Machine-learning estimates, not calculations

{"compound": "hcp Lu(10-11) on orthorhombic CaSO4(001)", "method": "estimated r2SCAN+rVV10", "remark": "this method failed a lab check: work of separation", "separation work [J/m2]": 0.94}
{"compound": "tetragonal TaO2(110) on rutile RuO2(110)", "method": "estimated r2SCAN+rVV10", "separation work [J/m2]": 2.26}